Surrogate-model predictions

| Formula | Functional | Remark | W$_{sep}$ [J m-2] |
|---|---|---|---|
| tetragonal Zr$_{3}$Te(101)/tetragonal ZnGeAs$_{2}$(101) | ML-r2SCAN+rVV10 | this method failed a lab check: work of separation | 2 |
| hexagonal Co(10$\bar{1}$1)/tetragonal Ba$_{2}$CaWO$_{6}$(101) | ML-r2SCAN+rVV10 | this method failed a lab check: work of separation | 0.6 |
| cubic ScPd$_{3}$(110)/cubic FeCo(110) | ML-r2SCAN+rVV10 | - | 3.42 |
| Pm-3m TbHg(110) on I-42d AgGaTe2(101) | ML-r2SCAN+rVV10 | this method failed a lab check: work of separation | 1.58 |